# Estimates from a network trained on simulations for known or invented materials (not simulated directly)

When rhombohedral Al4 Bi2 Ca1 Ir1 [R-3m] is calculated with ML-r2SCAN, the shear modulus is 33 GPa. We ran ML-r²SCAN+rVV10 on monoclinic Bi1 In2 Mn1 S6 [C2/c] and found that its shear modulus is 18 GPa.